{"formula": "Cc Cu2GeSe3(010) on I4/mmm Ca4P2O(110)", "xc": "ML-r2SCAN+rVV10 with HSE06 band edges", "valence-band offset (Cu₂GeSe₃ minus Ca₄P₂O) [eV]": -0.10}
{"formula": "tetragonal lanthanum oxytelluride (103)/orthorhombic LaOS(110) junction", "xc": "ML-r2SCAN+rVV10 with HSE06 band edges", "valence-band offset (La₂O₂Te minus LaOS) [eV]": 0.08}
{"formula": "orthorhombic magnesium dititanate (001)/cubic indium antimonide (100) junction", "xc": "ML-r2SCAN+rVV10 with HSE06 band edges", "valence-band offset (MgTi₂O₅ minus InSb) [eV]": -3.49}
{"formula": "rhombohedral RbLuSe₂(101̄4)/cubic strontium sulfide (100) junction, fit 2", "xc": "ML-r2SCAN+rVV10 with HSE06 band edges", "valence-band offset (RbLuSe₂ minus SrS) [eV]": 0.78}